These notes report only estimates from a machine-learned model of what the named methods would give, not calculations or measurements. Some random noise has been added.

Method: surrogate DFT (r2SCAN); property: best-site segregation energy; structure: amorphous Ga₀.₇La₀.₃O₁.₅ on Si(100) with a single lithium interstitial at the interface (remark: an idealized interface; a learned potential made the glass); value: -1.9 eV.
Turning to Mg_Ge-Ag_i in rutile germanium dioxide (No. 136), the surrogate hybrid DFT (HSE06) binding energy (positive if they attract) (between neutral defects) amounts to about 4.4 eV.
The surrogate DFT (r2SCAN) functional places the relaxed adhesion energy (work per area to split the interface, minimized over which surface keeps the impurity) for CoAl(110) in contact with baddeleyite-structured ZrO₂(1̄11) across an interface containing 1/2 ML of oxygen (remark: not checked against measurements) at 0.9 J/m2.
[surrogate r²SCAN+rVV10] The film-substrate work of separation (including relaxation, with the impurity remaining on the surface where it is more stable) for the Tl(0001)/OsB₂(110) boundary decorated with 7.5 atoms of chlorine per square nanometre (remark: this method has passed no lab check, and failed one on pairs that react) is 0.4 J/m2.
What does surrogate hybrid DFT (HSE06) give for the binding energy Eb for neutral pair from neutral constituents (positive = bound) of N_Ge-C_Ge in zinc-blende Si₀.₅Ge₀.₅ (long-range-ordered alloy)? 0.8 eV.
As for monolayer MoS₂ with a single calcium atom replacing Mo sitting right next to substitutional nitrogen on the S site, the neutral-pair binding energy (positive when the pair is more stable than its separate neutral parts) with surrogate hybrid DFT (HSE06) comes out at 0.6 eV.
Turning to a complex of Cr in an interstitial position and O-site S (Cr_{i}–S_{O}) in m-HfO2, the surrogate hybrid DFT (HSE06) binding energy of the complex (positive if bound) for neutral pair from neutral constituents amounts to 0.2 eV.
The surrogate DFT (r2SCAN) data give the interfacial dopant segregation energy for one tin atom in place of a host Si atom at the Si(110) face beneath a layer of EuSi₂ (remark: an idealized interface) as -0.9 eV.
The surrogate DFT (r2SCAN) work of adhesion (energy per area to part the interface into relaxed surfaces, leaving the impurity where the energy is lower) for the Pt(111)/B-terminated TiB₂(0001) stack with 1.8 atoms of carbon per square nanometre between the layers (remark: not checked against measurements) is about 2.6 J/m2.
